Ti2CdCaAs4 (No. 82), vacant As site by ML-DD-RSH-CAM (remark: further charges may be stable) -> transition level above valence band (+1/0) 0.83 eV
amorphous Zr12Al11Ta10.4O66.6 by ML-r²SCAN with HSE06's shift (remark: a learned potential made the glass; this method failed a lab check) -> estimated Tauc gap 4.95 eV
MgCu2(111) [Fd-3m] deposited on VB2(10-11) [P6/mmm] by ML-r²SCAN+rVV10 (remark: this method failed a lab check) -> work of separation 3.04 J/m²
SiTe2(1 1 0) slab (No. 122) by ML-r2SCAN meta-GGA -> surface energy 0.42 J/m²